Neural-network predictions for real and hypothetical materials.

| Compound | Space group | Functional | Mean imaginary dielectric constant ε₂ due to interband transitions at wavelengths of 800 to 2500 nm |
|---|---|---|---|
| Co15Al4Lu5B2 | R-3m | ML-r²SCAN | 47 |
| SnCo8 | R-3 | ML-r²SCAN | 45 |
| La5CuSe4 | I4/m | ML-r²SCAN+rVV10 | 29 |
| RhLiBi | P4/nmm | ML-r²SCAN | 21 |